Estimates for ideal, clean interfaces

- rhombohedral Ni₃C(101̄4)/cubic Ir(110) stack: ML-predicted r2SCAN+rVV10 interfacial work of separation 5.41 J/m²
- bcc K(100)/cubic CoSi₂(111) stack: ML-predicted r2SCAN+rVV10 interfacial work of separation 1.36 J/m²
- P63/mmc V2GaC(10-10) on P4/nmm SrHBr(001): ML-predicted r2SCAN+rVV10 (remark: this method failed a lab check: work of separation) interfacial work of separation 0.29 J/m²
- R-3m LiPb(11-20) on Fm-3m ScSe(100): ML-predicted r2SCAN+rVV10 interfacial work of separation 0.61 J/m²
- tetragonal PbTiO₃(100)/skutterudite IrAs₃(100) stack: ML-predicted r2SCAN+rVV10 interfacial work of separation 0.61 J/m²
- tetragonal TiAl(101)/hexagonal NiAs(101̄0) stack: ML-predicted r2SCAN+rVV10 interfacial work of separation 2.72 J/m²
- orthorhombic LaRh(111)/β-Mo₂N(001) stack: ML-predicted r2SCAN+rVV10 interfacial work of separation 2.52 J/m²
- cubic La(111)/rhombohedral Ni₃S₂(213̄1) stack: ML-predicted r2SCAN+rVV10 interfacial work of separation 2.94 J/m²